* cubic HfRu(110) deposited on TiAl3-type NbGa3(001): ML-r²SCAN+rVV10 (remark: this method failed a lab check) work of separation 4.0 J/m^2